La₂NdHoIn₂O₉ (space group P6₃/mmc) / ML-B3LYP / low-frequency dielectric constant 17.6
NiPd(CN)₆ (space group Fm3̄m) / ML-r2SCAN and HSE06 / low-frequency dielectric constant 3.62
Lu₂ZrS₅ (space group Cmcm) / ML-r2SCAN / low-frequency dielectric constant 13.7
AlGa6Bi2B7O24 (space group R32) / ML-r2SCAN / low-frequency dielectric constant 14.8
KRb3Np8AlB3O28 (space group P-1) / ML-r2SCAN / low-frequency dielectric constant 13.0
Rb₃Cu₄F (space group I4̄m2) / ML-r2SCAN / low-frequency dielectric constant 10.7
CaLaMgTaO₆ (space group Pc) / ML-r2SCAN / low-frequency dielectric constant 23.7
Li₃TlTiS₄ (space group P4₁) / ML-r2SCAN / low-frequency dielectric constant 14.9